Q: What does ML-r2SCAN give for Zr2Sc6Sb3P3 (space group P213, cubic)?
A: The resistivity at 300 K is 87 μΩ cm.